Task: estimate the ML-r2SCAN with HSE06 band edges result for Zr5Si3 deposited on O-terminated diamond(001) (remark: this method failed a lab check).
Answer: Schottky barrier height for electrons 3.17 eV

Task: estimate the ML-r2SCAN+rVV10 result for RbK3Te4 (Pmm2) (remark: without LO-TO splitting).
Answer: top zone-centre optical mode 168 cm^-1

Q: What does ML-HSE give for Ag2SiS2Se (Cmc21)?
A: The predicted band gap is 2.16 eV.

Q: What does ML-r2SCAN+rVV10 give for Os(0001) on B-ended AlB2(10−14) (aluminium diboride structure) (remark: this method failed a lab check)?
A: The work of separation (WoS) is 4.03 J/m2.

Q: What does ML-r2SCAN+rVV10 give for Ga2SiSe4 (I222)?
A: The enthalpy of formation is -0.52 eV/atom.

Q: What does ML-HSE give for Bi2UO6 (P-31m)?
A: The ε_∞ is 5.89.

Task: estimate the ML-r²SCAN result for a-HfSiO4 covered by InN (remark: a learned potential made the glass; this method failed a lab check).
Answer: eWF 4.41 eV

Task: estimate the ML-r²SCAN result for the (110) surface plane of Sr2Th2CuNiC (F222).
Answer: surface energy per unit area 0.74 J/m2

Task: estimate the ML-r2SCAN and r2SCAN+rVV10 result for SrMg15Se8S8 (Fmm2).
Answer: ε_∞ 4.13

Q: What does ML-r2SCAN and r2SCAN+rVV10 give for BaCu2GeS4 (P3121)?
A: The static dielectric constant ε_0 is 10.2.

Task: estimate the ML-GGA-PBEsol result for La2ZnAl (Pmmm).
Answer: shear modulus μ 26.3 GPa

Q: What does ML-r2SCAN+rVV10 with HSE06 band edges give for Pt(111) on YF3(010) (β-YF3 structure)?
A: The Schottky barrier height for electrons is 4.89 eV.

Task: estimate the ML-r2SCANh result for Mg3Al2V2P2O16 (Cmce).
Answer: enthalpy of formation -2.82 eV/atom

Task: estimate the ML-r2SCAN+rVV10 result for K4TlCd2InCl10 (C2/c) (remark: without LO-TO splitting).
Answer: top zone-centre optical mode 253 cm^-1

Task: estimate the ML-HSE06 with spin–orbit coupling result for Al0.0625Ga0.9375As/AlAs0.8125P0.1875 on Ge(110) (remark: this method failed a lab check).
Answer: band offset CBM(AlAs0.8125P0.1875) − CBM(Al0.0625Ga0.9375As) -0.01 eV

Task: estimate the ML-r2SCAN+U result for Sr2NiRhO6 (I4/m).
Answer: enthalpy of formation -1.89 eV/atom

Task: estimate the ML-r2SCAN with hybrid band edges result for an a-Ga0.6Ta0.4O1.38N0.35/GaN stack (remark: a learned potential made the glass; this method failed a lab check).
Answer: band offset CBM(Ga0.6Ta0.4O1.38N0.35) − CBM(GaN) 1.15 eV

Q: What does ML-r²SCAN give for LiPtGe (Pnma)?
A: The predicted band gap is 0.00 eV.

Task: estimate the ML-r2SCAN+rVV10 with HSE06 band edges result for the As(0001)/single-layer BiOBr junction (remark: this method failed a lab check).
Answer: Schottky barrier height for electrons -0.14 eV

Task: estimate the ML-r2SCAN and r2SCAN+rVV10 result for PbCe2Si2S8 (Cc).
Answer: ε_∞ 5.83

Task: estimate the ML-r²SCAN result for Ca2Zr4Mn4Si11 (I4/mmm).
Answer: plasma frequency ω_p 1.77 eV

Task: estimate the ML-r²SCAN result for Ag3Sn3Ge2P6 (I-43m) (remark: without LO-TO splitting).
Answer: top zone-centre optical mode 355 cm^-1

Q: What does ML-r2SCAN+rVV10 give for an orthorhombic NiGe(001)/HfO2(010) [Pbca] junction (remark: this method failed a lab check)?
A: The work of interfacial separation is 1.36 J/m2.

Q: What does ML-r2SCAN+U give for Ba3Fe2SnO9 (P-3m1) (remark: without LO-TO splitting)?
A: The top zone-centre optical mode is 628 cm^-1.